Machine-learning estimates, not calculations

compound & space group & case & functional & migration barrier [eV] \\
\hline
monoclinic hafnia & P2₁/c & Feᵢ migration, monoclinic, q=+1 & ML-HSE06 & 2.95 \\
InP & F-43m & W migration by the interstitial mechanism, zinc-blende, charge +3 & surrogate HSE06 & 1.8 \\
orthorhombic yttrium trifluoride & Pnma & Niᵢ migration, orthorhombic, q=+1 & ML-predicted HSE06 & 1.19 \\
cubic indium(III) oxide & Ia3̄ & Va_In-mediated Sb_In diffusion, bixbyite, q=-1 & ML-HSE06 & 2.94 \\